Rb2UPt2Cl4 (space group No. 12) by ML-r²SCAN+U → mean electron mass 5.1 electron masses
Ag(100) contact to HfS2 monolayer by ML-r²SCAN+rVV10 → unrelaxed work of separation 0.78 J/m²
a-Ge35Sb22Te21Se22 by ML-r²SCAN+rVV10 (remark: a learned potential made the glass) → density 5.38 g/cm³
TiV2Re2 (space group No. 47) by ML-r²SCAN, quasi-harmonic to first order → mean linear thermal expansion at 300 K by r2SCAN 5.6 10⁻⁶/K